Values estimated by a neural network for real and hypothetical materials (not first-principles results)

Crystal; Symmetry; Method; Estimated lowest direct bandgap [eV]
Gd11ScB20O48; No. 22; ML-HSE06; 6.45
Na2Ti3F8; No. 12; ML-r²SCAN+U; 2.09
Hf7Cu3Ni14B2O34; No. 1; ML-r²SCAN+U; 1.31
Rb11Zn2Bi3P4; P21/c; ML-r²SCAN+rVV10; 0.81